Estimates from a network trained on simulations (not simulated directly)

Within ML-r²SCAN+rVV10, C₂₈H₂₈HgI₂N₈ (P1̄) is found to have an enthalpy of formation of -0.01 eV atom⁻¹.
Within ML-r²SCAN+D4, LuS₂ (P3̄m1) is found to have an enthalpy of formation of -1.71 eV atom⁻¹.
Within ML-r²SCAN+rVV10, C6H2Br2N2O (P212121) is found to have an enthalpy of formation of 0.06 eV atom⁻¹.
Within ML-r2SCAN, Ta₅PdP₃ (P6₃/mcm) is found to have an enthalpy of formation of -0.69 eV atom⁻¹.
silver metatitanate (Immm) was studied in ML-r2SCAN, where its enthalpy of formation equals -1.66 eV atom⁻¹.
Within ML-r2SCAN, Li₂BeSiS₄ (Pmn2₁) is found to have an enthalpy of formation of -1.20 eV atom⁻¹.
Ca₄Zn₇Cu₅Ag₃Pt (Pn3̄m) was studied in ML-r2SCAN, where its enthalpy of formation equals -0.23 eV atom⁻¹.
La12Sn5Bi (Immm) was studied in ML-r2SCAN, where its enthalpy of formation equals -0.73 eV atom⁻¹.
Within ML-r2SCAN, Y₃CBi (Cmcm) is found to have an enthalpy of formation of -0.72 eV atom⁻¹.
Na₂PbHgF₈ (P2/m) was studied in ML-r2SCAN, where its enthalpy of formation equals -2.31 eV atom⁻¹.
Within ML-r2SCAN, CrSnTaO₆ (P2₁/c) is found to have an enthalpy of formation of -2.50 eV atom⁻¹.
Within ML-r²SCAN+rVV10, GeTeS (C2/c) is found to have an enthalpy of formation of -0.16 eV atom⁻¹.